RbInGeCl6 (space group F-43m); ML-r2SCAN; shear modulus μ 7.2 GPa
CsAgZnSe2 (space group Cmme); ML-r2SCAN+rVV10; estimated band gap 2.28 eV
Y5ZrTl7Pd14 (space group P1); ML-r2SCAN; estimated band gap 0.00 eV
ordered In2Se2.5S0.5 (1 0 0) (space group Imm2); ML-r2SCAN; surface energy 0.31 J m-2
amorphous Si0.27As0.13S0.6; an ML model of a learned potential; mass density 1.94 g cm⁻³
junction between Ba0.5Sr0.5HfO3 and LaGa0.25Sc0.75O3, (001) orientation, at the in-plane lattice constant of KNbO3; an ML model of a dielectric-dependent hybrid + SOC (remark: this method failed a lab check); conduction-band edge of LaGa0.25Sc0.75O3 above that of Ba0.5Sr0.5HfO3 0.95 eV
R-3c ZnCO3(10-14)/Cmcm InI(010); ML-r2SCAN+rVV10 (remark: this method failed a lab check); work of separation W_sep 0.35 J m-2
R-3m TlSbTe2(0001)/R-3m TlErS2(0001); ML-r2SCAN+rVV10 (remark: this method failed a lab check); work of separation W_sep 0.37 J m-2
MgRhP (space group Cmcm); ML-r2SCAN; shear modulus μ 58 GPa
AgAl3P2Te2 (space group P-4m2), Te-on-Al antisite (Te_Al); ML-HSE06 (remark: further charges may be stable); transition level ε(+/0) measured from the VBM 0.35 eV
RuAs12O20 (space group I23); ML-r2SCAN; K_0 34.5 GPa
Mn3Au4Ge13 (space group Pm-3n); ML-r2SCAN; formation energy from the elements 0.09 eV per atom
GaAs(100) covered by Cr3Ge; ML-r2SCAN with HSE06 band edges (remark: this method failed a lab check); n-type barrier height 0.70 eV
La3Cu3Bi4 (space group I-43d), H at an interstitial site (H_i), in the growth that favours it most; ML-r2SCAN+rVV10 with HSE06 band edges (remark: further charges may be stable); defect formation energy at mid-gap 1.35 eV
amorphous Hf63Ti27Lu10 oxide; ML-r2SCAN with HSE06's shift (remark: a learned potential made the glass; this method failed a lab check); estimated optical band gap (Tauc) 4.33 eV
La8BiSb5 (space group I-4); ML-r2SCAN+rVV10; formation energy from the elements -1.31 eV per atom
Cu3P3Ga (space group P63/m); ML-r2SCAN; formation energy from the elements -0.05 eV per atom
amorphous Ge0.19As0.25Te0.56; ML-r2SCAN (remark: a learned potential made the glass); static relative permittivity ε_r 22.3
LaRhC2 (2 1 0) (space group P41); ML-r2SCAN+rVV10; surface energy 1.56 J m-2
AuFeHfF6 (space group Cmme); ML-r2SCAN; formation energy from the elements -2.90 eV per atom
junction between Al0.0625Ga0.9375As0.5625Sb0.4375 and AlGaSb (Al content 93.75%), (001) orientation, at the in-plane lattice constant of GaSb; ML-HSE06 + SOC (remark: this method failed a lab check); conduction-band edge of Al0.9375Ga0.0625Sb above that of Al0.0625Ga0.9375As0.5625Sb0.4375 0.90 eV
GaP(110) covered by EuSi2; ML-r2SCAN; energy per unit interface area -0.03 J m-2
tetragonal Pr2MoO6 (space group I41/acd); ML-HSE06 (remark: 4f levels left out); estimated band gap 3.91 eV
SnAgAs (space group P-62m); ML-r2SCAN+rVV10; K_0 69 GPa